| Formula | Symmetry | Theory | Young's modulus E [GPa] |
|---|---|---|---|
| tetragonal Sr3Sn4As | I4/mcm, tetragonal | ML-r2SCAN+rVV10 | 55 |